Estimates, from a fitted model

# ML-estimated forbidden gap [eV]; ML-estimated incompressibility [gigapascals]
TlAl0.38Co0.62S2: 1.52 34.2
Sn2SbSe0.58S1.42I3 (#63): 1.54 21.5
Ba0.85Eu0.15NaH3Pd: 1.94 34.0
Sm1.9Bi0.1Ir2O7: 0.20 198
ZrGa2Se5: 1.48 34.5
Cs3Er3Sb4S15.8O0.2: 2.10 24.4
BeAg2SiS4: 3.54 77
Sr2Al2S5: 4.13 49.4
GaAs0.99Bi0.01: 1.29 74
Y3W(ClO2)3: 3.67 112
ZnGeCoO3: 2.39 115
K0.72Rb0.08Ni1.6Se2: 0.71 28.8
FeScCuS3: 1.14 75
InCu2Sn2S4: 1.35 47.5
Zn3In1.96Al0.04S6: 2.84 61
Na2SiHgS4: 2.80 34.6
Li2Cd0.98Zn0.02GeS4: 3.16 47.0
YbYS3: 2.02 76
FeGe4P4: 0.94 92
In0.3Al0.7NO0.05: 3.64 179
KNdSnS4: 2.54 26.6
Mg4Al4FeS11: 2.57 74
Na3Ca2SbP12N24: 3.96 106
Zn0.68Mn0.32SiN2: 3.94 193